triclinic Ba₁₂AlZn₈As₁₆Au₇ (P1) by ML-r²SCAN+rVV10 -> estimated energy gap 0.20 eV
Ti(11-20) contact to single-layer PtSe₂ by ML-r²SCAN+rVV10 -> rigid work of separation 5.71 J/m2
Ti-Si-O glass (cation ratio Ti:Si = 71:29) by an ML model of a learned potential -> ρ_mass 3.52 g/cm^3
orthorhombic vanadium platinum silicide (V₁₂PtSi₃) (Pmmm) by ML-r²SCAN -> rigidity modulus 106 GPa
Ba3SrGe2 (Pmc21) by ML-r²SCAN -> low-frequency dielectric constant 32.7
monoclinic zinc scandium oxide (Zn₂Sc₂O₅) (Cc) by ML-GGA-PBEsol (remark: without LO-TO splitting) -> maximum zone-center phonon frequency (no LO-TO splitting) 638 1/cm
VPt3 on β-Ga2O3(001) by ML-r²SCAN with HSE06 band edges (remark: this method failed a lab check) -> n-type Schottky barrier height 0.49 eV
hexagonal Zr₃B₂N₂ (P-6m2), (0001) surface plane by ML-RPBE -> DFT (RPBE) adsorption energy for N* -1.81 eV